| Compound | Space group | Theory | Remark | Predicted dE_g^dir/d ln V [eV] |
|---|---|---|---|---|
| LaWN3 | P21/m | ML-r2SCAN | - | 1.81 |
| C16H12Pb3N2O16 | P-1, No. 2 | ML-r2SCAN+rVV10 | - | 2.47 |
| TlAgMoS4 | I-4 | ML-r2SCAN+rVV10 | - | 1.46 |
| As8Ca3La2Y2Zn3 | C2/m, No. 12 | ML-r2SCAN+rVV10 | - | 1.88 |
| NaO8Se2Y | R3, No. 146 | ML-r2SCAN | - | -1.21 |
| sodium hexafluoroiridate(IV) (Na2IrF6) | P4_2/mnm, No. 136 | ML-r2SCAN | - | 0.34 |
| Sc2SrTe4 | Cmcm, No. 63 | ML-r2SCAN+rVV10 | - | 2.88 |
| F12Pd4SnTl2 | Pcca, No. 54 | ML-r2SCAN | - | 0.92 |
| MnNaO8Se2 | P-1, No. 2 | ML-r2SCAN | - | 0.58 |
| NbO16Ta3Tm4 | P-42m, No. 111 | ML-r2SCAN | 4f levels left out | -0.42 |
| F6NiSr2 | Cmce, No. 64 | ML-r2SCAN+U | - | -0.82 |
| Ba7Li8Sb8Sr | P2_1, No. 4 | ML-r2SCAN+rVV10 | - | 1.64 |
| Na3Rb2Te5Tl5 | P4/nmm, No. 129 | ML-r2SCAN+rVV10 | - | 1.53 |
| MgO6PdY2 | P2_1/c, No. 14 | ML-r2SCAN | - | -2.72 |
| PtSe5SnTb2 | P4/mbm, No. 127 | ML-r2SCAN | 4f levels left out | 1.28 |
| SiCdO4 | P2/c | ML-r2SCAN+U | - | -3.94 |